# Predictions of a model fitted to DFT for materials that may not exist (not first-principles results)

ML-DFT (r2SCAN) run on VCo8Ir4Au [P-1] finished: Drude plasma frequency = 3.50 eV
ML-DFT (r2SCAN) run on amorphous Mg0.46Si0.35Al0.19O1.45 (remark: a learned potential made the glass) finished: formation energy per atom (ΔEf) = -2.96 eV/atom
ML-DFT (r2SCAN) run on TiFeSb(113) [P42/mmc] finished: specific surface energy = 1.42 J/m^2
ML-DFT (PBEsol) run on Ba3SrOsO4 [P-31m] finished: electron-phonon resistivity at 300 K = 83 micro-ohm cm